Surrogate-model predictions for known or invented materials (not simulated directly).

Na₃TaTe₄ (100) [P4̄3m] with a Mg₂NF (001) overlayer
functional: ML-r2SCAN+rVV10 with HSE06 band edges
conduction offset (film less substrate): 1.41 eV

SrTiO₃ (110) with a Sr₃P₂O₈ (0001) overlayer
functional: ML-r2SCAN+rVV10 with HSE06 band edges
conduction offset (film less substrate): 4.96 eV

tetragonal GeO₂ (110) with a Bi₂Al₄O₉ (010) overlayer
functional: ML-r2SCAN+rVV10 with HSE06 band edges
conduction offset (film less substrate): 1.69 eV

SiC₂N₄ (111) with a CrN (100) overlayer
functional: ML-r2SCAN+rVV10 with HSE06 band edges
conduction offset (film less substrate): -2.28 eV